AlAuNbTa [Cmm2, orthorhombic] | ML-r2SCAN | ε′(633 nm) -0.2
RhW4Ni5 [P4/mmm, tetragonal] | ML-r2SCAN | ε′(633 nm) -6.4
Ni4ScLa2As3 [P-4m2, tetragonal] | ML-r2SCAN | ε′(633 nm) 4.9
AlRh2Si [I4/mmm, tetragonal] | ML-r2SCAN | ε′(633 nm) 3.7
In2Au3Ca [P63/mmc, hexagonal] | ML-r2SCAN | ε′(633 nm) -16.6
V2MnCoIr2Al2 [P-4m2] | ML-r2SCAN | ε′(633 nm) 12.6
Sn4NiZr [Ccce, orthorhombic] | ML-r2SCAN | ε′(633 nm) -1.0
Co4Zr3Ge4 [Immm, orthorhombic] | ML-r2SCAN | ε′(633 nm) 5.6
Y4Ni8As3P8 [R-3m] | ML-r2SCAN | ε′(633 nm) 3.3
Rh4PdGa2Al [R3m, rhombohedral] | ML-r2SCAN | ε′(633 nm) -1.9
IrRhCo [P3m1, trigonal] | ML-r2SCAN | ε′(633 nm) -26.0
Ti5AuRh4 [P4/mmm] | ML-r2SCAN | ε′(633 nm) 0.3
Al3Fe4Ni2Bi3Pd18 [P4/mmm] | ML-r2SCAN | ε′(633 nm) -9.5
NiPd2Zn [P4/mmm] | ML-r2SCAN | ε′(633 nm) -8.7
Mn11Ti [Immm, orthorhombic] | ML-r2SCAN | ε′(633 nm) 2.9
AlV4Pd5Rh4 [P-1] | ML-r2SCAN | ε′(633 nm) -2.9